Approximate values from a learned model for materials that may not exist (not simulated directly)

| Compound | Space group | Case | Theory | Remark | Result |
|---|---|---|---|---|---|
| monoclinic As1 C3 Nb2 Ti1 Y1(001) surface | P2_1/m, #11 | - | ML-RPBE | - | hydrogen adsorption energy calculated with the RPBE functional -0.26 eV |
| cubic Co4 Ge3 Ta4 Zn1 | P-43m, #215 | - | ML-DFT (r2SCAN) | - | modulus of rigidity 96 GPa |
| amorphous La72Si16In12 oxynitride with 31% N | - | - | ML-r²SCAN with HSE06's shift | a learned potential made the glass; this method failed a lab check | predicted optical gap E_opt from Tauc extrapolation 3.17 eV |
| KMgSb | P4/nmm | at 300 K | ML-r²SCAN+rVV10 | - | lattice thermal conductivity without isotope scattering 4.1 W m⁻¹ K⁻¹ |
| monoclinic Na1 O3 Rb1 Zr1 | C2/c, #15 | - | ML-DFT (r2SCAN) | - | electron effective mass 0.57 m_e |
| cubic Cu6 Lu1 O8(111) surface | Fm-3m, #225 | - | ML-RPBE | - | nitrogen adsorption energy calculated with the RPBE functional 2.17 eV |
| amorphous silicon tantalum scandium oxynitride (Si0.52Ta0.26Sc0.22O1.299N0.481) | - | - | ML-DFT (r2SCAN) | a learned potential made the glass | predicted electronic band gap taking tail states into account 2.87 eV |
| Sc3SnB | Pm-3m | (211) surface | an ML model of the study of adsorption in HSE06 (starting from r²SCAN's structures) | - | H adsorption energy (HSE06) -1.24 eV |
| Ta2Ti2Ir7Rh | C2/m | - | ML-r²SCAN+rVV10 | - | modulus of rigidity 154 GPa |
| hexagonal ordered Fe2Te0.75S0.25As | P-6m2, #187 | - | ML-DFT (r2SCAN) | - | Drude plasma frequency 1.70 eV |
| orthorhombic Al1 Ga1 In1 Sb3 | Imm2, #44 | - | ML-r²SCAN+rVV10 | - | effective mass of a hole (m*_h) 0.288 m_e |
| Fmmm Rb2P3(111)/Pm-3m TiIr3(110) | - | - | ML-r²SCAN+rVV10 | this method failed a lab check | work of separation per unit area 2.43 J/m^2 |
| hexagonal Sr1 Zn5 | P6/mmm, #191 | - | ML-DFT (r2SCAN) | - | Drude plasma frequency 5.93 eV |
| cubic ordered Au2Se0.0625S0.9375 | P-43m, #215 | - | ML-DFT (r2SCAN) | - | isotopically pure average lattice thermal conductivity at 300 K (r2SCAN, BTE) 0.70 W m⁻¹ K⁻¹ |
| NiBTe2 | I-42d | Te on B's site | ML-hybrid DFT (HSE06) | further charges may be stable | (0/-) CTL above the VBM 0.69 eV |
| VB on InAs(001) | - | - | ML-r²SCAN with HSE06 band edges | this method failed a lab check | Schottky barrier to the conduction band -0.38 eV |